formula, space group, functional, CBM effective mass [m0]
trigonal NaCeNiF6, P-31c, ML-r2SCAN+U, 44